These calculated values have been blurred a little, so none is exact

α-quartz SiO2, N_O-H_i complex by approximate HSE06 (remark: N_O–H_i(-2) is lower with its parts further apart) → (0/-2) level measured from the valence band maximum 7.51 eV
beta-Si3N4, interstitial H by approximate HSE06 → location of ε(+1/-1) above the valence band edge 3.03 eV
wurtzite GaN in P63mc, C_N-P_N complex by approximate HSE06 → position of the 0/-1 level above the VBM 1.5 eV
diamond cubic Si, nearest-neighbor pair of a H_i interstitial and substitutional C on the Si sublattice by approximate HSE06 → +1/0 charge-state transition energy above the VBM 0.03 eV